Surrogate-model predictions

- 2H-MoS2 (P63/mmc), La on Mo's site next to P on Mo's site: estimated hybrid DFT (HSE06) (remark: shallow levels aren't counted) E_c − ε(1-/2-) 0.57 eV